Machine-learning estimates, not calculations

Q: What does ML-estimated HSE06 give for La on the Hf sublattice as a nearest neighbour of one As atom in place of a host O atom in monoclinic HfO2 (P21/c)?
A: The complex binding energy for total charge -2 is -0.03 eV.